Estimated by a model fitted to DFT

ML-predicted HSE predicts that a defect pair of a Te dopant on an O site and a Ti dopant on a Zr site (Te_O–Ti_Zr) in monoclinic ZrO₂ (space group P2₁/c, No. 14) (remark: shallow levels aren't counted) has a (4+/6+) defect level above the top of the valence band of 0.62 eV. ML-predicted HSE gives a defect pair of a Cl dopant on an O site and a Mo dopant on a Be site (Cl_O–Mo_Be) in alpha-BeO (remark: shallow levels aren't counted) a (2-/-) defect level below the bottom of the conduction band of 1.22 eV. ML-estimated HSE predicts that interstitial Mn next to interstitial vanadium (V, which isn't a vacancy) in zinc-blende InP (space group F-43m) has a binding energy of the complex ((Mnᵢ-vanadiumᵢ)⁺ formed from Mnᵢ⁰ + vanadiumᵢ⁺, positive means attraction) of 0.65 eV. surrogate HSE predicts that a defect pair of a Si dopant on an O site and C at an interstitial site (Si_O–Cᵢ) in cubic Y₂O₃ (remark: shallow levels aren't counted) has a (4-/2-) defect level below the bottom of the conduction band of 0.61 eV. ML-predicted HSE gives Ag on Zn's site next to C on Zn's site in zinc-blende ZnS (space group F-43m) a binding energy of the complex (p-type limit, EF = Ev, positive means attraction) of 0.54 eV. ML-predicted r²SCAN predicts that Sn migration by the vacancy mechanism in TiN (space group Fm-3m) (rock-salt, on N's site, paired with a vacancy of N) has a migration barrier of 4.18 eV. estimated HSE predicts that a defect pair of a C dopant on an O site and an I dopant on an O site (C_O–I_O) in polar orthorhombic HfO₂ (space group Pca2₁, No. 29) (remark: shallow levels aren't counted) has a (-/+) defect level below the bottom of the conduction band of 2.79 eV. surrogate HSE gives a defect pair of a Sn vacancy and Cl at an interstitial site (V_Sn–Clᵢ) in rutile SnO₂ (space group P4₂/mnm, No. 136) (remark: shallow levels aren't counted) a (-/0) defect level above the top of the valence band of 1.75 eV.